Machine-learning estimates, not calculations

Compound & Space group & Case & Functional & Remark & Result \\
\hline
α-Al2O3 & - & C_O-Cl_i pair & estimated HSE06 & - & binding energy evaluated at mid-gap 2.1 eV \\
bulk 2H-MoS2 & - & Sr_Mo-V_S pair & estimated HSE06 & - & binding energy (positive if they attract) (Fermi level at mid-gap) 1.16 eV \\
α-quartz SiO2 & - & Al_Si-Li_Si complex & ML-HSE06 & shallow levels aren't counted & 0/-1 level, VBM-referenced 2.34 eV \\
monoclinic HfO2 & P21/c & complex of a single Hf atom replacing O and B on the Hf sublattice at nearest-neighbour separation & estimated HSE06 & shallow levels aren't counted & +3/+1 charge-state transition energy above the VBM 3.39 eV \\
zinc-blende GaAs & - & nearest-neighbor pair of a hafnium atom occupying a gallium site and a Hf_Ga substitution & ML-estimated HSE06 & shallow levels aren't counted & +2/0 charge-state transition energy above the VBM 1.29 eV \\
hexagonal La2O3 & - & nearest-neighbor pair of Ti in place of one La atom and Nb substituting for La & ML-predicted HSE06 & - & neutral-state association energy 0.32 eV \\
alpha-SnO & P4/nmm & Si on Sn's site next to Te on O's site & ML-HSE06 & - & pair binding energy at total charge +1 0.51 eV \\
Hf0.5Zr0.5O2 in hafnia's polar orthorhombic form, with Hf and Zr in alternate (001) planes & - & interstitial O beside La in place of one Zr atom & ML-estimated HSE06 & shallow levels aren't counted & charge transition level (-1/-3) below the conduction band minimum 3.21 eV \\
CaF2 & - & N on the F site paired with a F vacancy [-1], fluorite-type & surrogate r2SCAN & - & kinetic barrier to long-range diffusion 1.41 eV \\
C & Fd-3m & phosphorus substituting for carbon next to a Co_i interstitial & ML-HSE06 & - & binding energy (Fermi level at the valence band's top) -1.5 eV \\
crystalline InGaZnO4, with Ga and Zn ordered in rows & - & nearest-neighbour pair of the Na_Ga substitutional defect and Ca occupying one In site & surrogate HSE06 & - & defect-pair binding energy for Ca_In(0) + Na_Ga(0) → Ca_In–Na_Ga(0) 0.6 eV \\
wurtzite AlN & - & Fe in place of one Al atom paired with Ge at an Al site & ML-predicted HSE06 & shallow levels aren't counted & transition level above valence band (+1/0) 2.77 eV \\
anatase TiO2 & I41/amd & Sr substituting for Ti paired with an O vacancy & ML-predicted HSE06 & - & binding energy (positive if they attract) (Sr_Ti(-2) + v_O(+2) → Sr_Ti–v_O(0)) 0.69 eV \\
bixbyite In2O3 & - & first-neighbour pair formed by the Zn_In substitutional defect and the N_i defect & estimated HSE06 & shallow levels aren't counted & +2/+1 ionization level above the VBM 0.96 eV \\
zinc-blende ZnTe & - & silicon replacing a tellurium atom beside manganese on the zinc site & ML-HSE06 & - & Fermi-level-dependent binding energy at the conduction band's bottom -0.67 eV \\
diamond cubic Si & Fd-3m & complex of an extra, interstitial Cl atom and a Na atom at an interstitial site & ML-predicted HSE06 & - & charge-conserving binding energy for Cl_i(0) + Na_i(+1) + e⁻ → Cl_i–Na_i(0) 0.6 eV \\
zincite (ZnO) & - & S_O-Na_i complex & estimated HSE06 & - & pair binding energy (S_O(0) + Na_i(+1) → S_O–Na_i(+1)) 0.11 eV \\
monoclinic ZrO2 & - & Te at an O site paired with an extra, interstitial N atom & ML-HSE06 & shallow levels aren't counted & +5/+4 level, VBM-referenced 0.87 eV \\
CdTe & F-43m & Ru migration by the interstitial mechanism, zinc-blende, charge +4 & ML-estimated r2SCAN & - & migration energy 1.21 eV \\
3C-SiC & - & complex of As at a Si site and substitutional Pt on the C sublattice & surrogate HSE06 & - & binding energy of the complex formed via As_Si(+1) + Pt_C(+2) → As_Si–Pt_C(+3) -0.66 eV \\
Ge & Fd-3m & Mn(Ge) diffusing via V(Ge) [0], diamond-cubic & estimated HSE06 & - & kinetic barrier to long-range diffusion 0.93 eV \\
β-Ga2O3 & - & nearest-neighbor pair of a missing Ga atom and Ca in place of one Ga atom & ML-HSE06 & - & binding energy of the -3 complex -0.2 eV \\
β-Si3N4 & - & sodium on the silicon site beside beryllium replacing a silicon atom & estimated HSE06 & - & association energy for Be_Si(-2) + Na_Si(-1) → Be_Si–Na_Si(-3) -0.15 eV \\
LiTaO3 & - & Ge on interstitial sites, q = +4, rhombohedral & ML-r2SCAN & - & hopping barrier for long-range diffusion 2.76 eV \\